# Machine-learning estimates for materials that may not exist

We ran ML-r2SCAN+rVV10 on an Ag (001) coating on rock salt-type ZrC (110) (remark: this method failed a lab check) and found that its separation work is 2.39 J/m².
We ran ML-r²SCAN on Ba<sub>3</sub>W<sub>2</sub>O<sub>9</sub> [R-3m] and found that its E<sub>f</sub> is -2.90 eV per atom.
When Ce<sub>2</sub>Sn<sub>2</sub>As<sub>3</sub>SeO<sub>2</sub> [P4/nmm] is calculated with ML-HSE, the estimated E<sub>g</sub> is 0.00 eV.
We ran ML-r2SCAN+rVV10 on orthorhombic SrCaSn (100) covered by orthorhombic Sb<sub>2</sub>S<sub>3</sub> (100) (remark: this method failed a lab check) and found that its ideal work of separation (W<sub>sep</sub>) is 1.12 J/m².
When Na(110) on Sr-ended SrZrO3(010) (orthorhombic perovskite structure) is calculated with ML-r2SCAN+rVV10 with HSE06 band edges, the electron barrier height is 1.29 eV.
We ran ML-r2SCAN+rVV10 with HSE06 band edges on ML MoTe<sub>2</sub> in contact with Au (110) (remark: this method failed a lab check) and found that its electron barrier height is 0.54 eV.
We ran an ML model of a learned potential on amorphous AlSiO<sub>x</sub> (Al:Si = 63:37) and found that its mass per unit volume is 2.62 g/cm^3.
We ran ML-r²SCAN on Lu<sub>6</sub>Si<sub>10</sub>O<sub>29</sub> [C2] and found that its G-modulus is 64 GPa.